At the ML-r2SCAN+rVV10 level, AgSb2Sr2Ti (space group #187) shows a bulk modulus of 51 GPa.
At the ML-r2SCAN level, Al9Mn3Rh2 (space group #225) shows a bulk modulus of 121 GPa.